Output of a DFT surrogate for possibly hypothetical materials (not first-principles results).

ML-GGA-PBEsol predicts that MnBe₂Al₂SiAu₅ in Amm2, No. 38 has a bulk modulus B of 132 GPa. ML-r2SCAN+rVV10 gives InCdAc₄As₄S₂ in P312, No. 149 a bulk modulus B of 63 GPa. ML-r2SCAN+rVV10 predicts that CoAgP₂Se₆ in C2/c, No. 15 has a bulk modulus B of 35.1 GPa. ML-r2SCAN+rVV10 gives Mg₃Se₄ in P3̄m1, No. 164 a bulk modulus B of 53 GPa. ML-r²SCAN predicts that CaSrF₄ in C2/c, No. 15 has a bulk modulus B of 74 GPa. ML-r2SCAN+rVV10 gives Al₅Hf₆C₉ in P6₃/mmc, No. 194 a bulk modulus B of 215 GPa. ML-r²SCAN predicts that Bi₄Y₂O₉ in C2/c, No. 15 has a bulk modulus B of 59 GPa. ML-r²SCAN gives Cu₂VWSi₄ in P4mm, No. 99 a bulk modulus B of 189 GPa.